ML estimates for real and hypothetical materials (not simulated directly)

Calculations on CdMgTe2 in I-42d, No. 122 with ML-r²SCAN+rVV10 yield a ΘD from the first moment of the phonon DOS of 252 K.
Calculations on BaIF in P4/nmm with ML-r²SCAN+rVV10 yield a ΘD from the first moment of the phonon DOS of 246 K.
With ML-r²SCAN+U, we obtain for FeTaO4 in P21/c, No. 14 a ΘD from the first moment of the phonon DOS of 701 K.
Calculations on Al5TiO9 in P-1 with ML-r²SCAN+rVV10 yield a ΘD from the first moment of the phonon DOS of 915 K.
With ML-r²SCAN+rVV10, we obtain for Cd3MgTe4 in I-42m a ΘD from the first moment of the phonon DOS of 223 K.
Calculations on AgNiF6 in R-3 with ML-r²SCAN yield a ΘD from the first moment of the phonon DOS of 531 K.
With ML-r²SCAN+U, we obtain for MoMgSbN6 in C2/c, No. 15 a ΘD from the first moment of the phonon DOS of 868 K.
Calculations on AuFeB2 in Pnma, No. 62 with ML-r²SCAN yield a ΘD from the first moment of the phonon DOS of 699 K.
With ML-r²SCAN, we obtain for Pb3In4O12 in P1, No. 1 a ΘD from the first moment of the phonon DOS of 589 K.
Calculations on Ga4LaNaS8 in Fddd, No. 70 with ML-r²SCAN yield a ΘD from the first moment of the phonon DOS of 403 K.
With ML-r²SCAN+rVV10, we obtain for SnSc2Lu2O4 in P21/c, No. 14 a ΘD from the first moment of the phonon DOS of 538 K.
Calculations on PdSm2BaO5 in P4/mbm, No. 127 with ML-r²SCAN yield a ΘD from the first moment of the phonon DOS of 526 K.